README: all listed values are machine-learned estimates of what the stated method would give and should not be cited as calculations or measurements. Some random noise has been added.

The neutral binding energy (referenced to the two isolated neutral defects, positive if pairing is favoured) obtained with surrogate HSE06 for one B atom in place of a host Zr atom adjacent to a single Mn interstitial in monoclinic ZrO2 is about 5.1 eV.
In the case of a single N interstitial directly beside the Mo_Sn substitutional defect in rutile SnO2, the binding energy (neutral pair relative to its separate neutral parts, positive if bound) from surrogate HSE06 is about 1.8 eV.
For a system consisting of the nearest-neighbour configuration of Ag at a site normally held by Ge and Ta occupying one Ge site in germanium, the surrogate HSE06 pair binding energy (energy of the isolated neutral defects minus that of the neutral pair) is 1.8 eV.
Question: For the S interstitial at the buried interface of ZrOs-covered Si(001) (remark: an idealized interface), what is the dopant segregation energy in surrogate r2SCAN? Answer: -1.86 eV.
Evaluating the association energy (energy released on pairing, with all species neutral) for an added Ni atom on top of the layer and H substituting for Se side by side in monolayer WSe2 with surrogate HSE06 gives about 2.2 eV.
As for Ba substituting for Al paired with the F-on-O substitution at nearest-neighbour distance in θ-Al2O3, the binding energy (separated minus paired, all defects neutral) with surrogate HSE06 comes out at 6.18 eV.
Modelling a vacant Zr site as a nearest neighbour of interstitial Cl in ZrO2 with surrogate HSE06, one finds that the defect binding energy (pair and separate parts all uncharged, positive means bound) is 5.2 eV.
Note on the Ge-on-Si substitution placed at the La-on-Si(110) interface (remark: an idealized interface): interface segregation energy (lowest-energy interface site minus semiconductor bulk site) with surrogate r2SCAN is about 0.2 eV.
For a system consisting of the W(110)/rock salt-type NaF(001) interface after the addition of 1/2 ML of F (remark: this method failed a lab check: a work of adhesion's change between two substrates), the surrogate r2SCAN+rVV10 work of separation is 0.55 J/m2.
The entry for a complex of the Sb_Ge substitutional defect and Co at an interstitial site at nearest-neighbour separation in Ge (Fd-3m) records the surrogate HSE06 pair dissociation energy (energy needed to split the neutral pair into isolated neutral defects) as 0.4 eV.
For the pairwise binding energy for the nearest-neighbour configuration of an extra Cr atom between lattice sites and P substituting for As in zinc-blende AlAs (remark: all defects neutral), the surrogate HSE06 value is about 0.5 eV.
Surrogate r2SCAN+rVV10 | the interface between TiAl(101) and Al-ended 211 MAX-type Ti2AlN(0001) containing Si at a coverage of 0.36 ML (remark: this method has passed no lab check, and failed one on pairs that react) | work of adhesion (energy per area to part the interface into relaxed surfaces, leaving the impurity where the energy is lower) | about 2.4 J/m²
Evaluating the minimum segregation energy (interface minus semiconductor interior, at the most favourable site) for PtGe2 on Si(110) with a single In atom replacing Si at the interface (remark: an idealized interface) with surrogate r2SCAN gives -1.6 eV.
The surrogate r2SCAN functional places the solute segregation energy (energy with the dopant at its preferred interface site less that with it in the semiconductor) for Be on the Si sublattice in the interfacial region of ZrGe2/Si(001) (remark: an idealized interface) at -1.5 eV.
The surrogate HSE06 value of the association energy (energy released on pairing, with all species neutral) for Sb occupying one P site adjacent to Ag at an interstitial site in GaP (F-43m) is about -0.2 eV.
The entry for an extra N atom between lattice sites at the plane of contact between Ni3Si (Cu3Au type) and Ge(110) (remark: an idealized interface) records the surrogate r2SCAN interfacial segregation energy (energy at the preferred interface site, taking the semiconductor interior as zero) as -1.3 eV.
For one Ru atom adsorbed on the sheet adjacent to Br occupying one Se site in monolayer MoSe2 (remark: all defects neutral), the surrogate HSE06 defect-defect binding energy is 2.3 eV.
Within the surrogate r2SCAN approximation, the interfacial work of separation (both surfaces relaxed, impurity retained by the one that binds it more strongly) for the W(110)/N-ended ε-TaN-type TaN(11-21) interface with 5.0 atoms/nm² of C (remark: not checked against measurements) takes the value 2.91 J/m².
